# Neural-network predictions for possibly hypothetical materials (not calculations)

| formula | functional | electron injection barrier [eV] |
|---|---|---|
| In(101) in contact with Sc2Si2O7(111) (thortveitite type) | ML-r²SCAN+rVV10 with HSE06 band edges | 1.91 |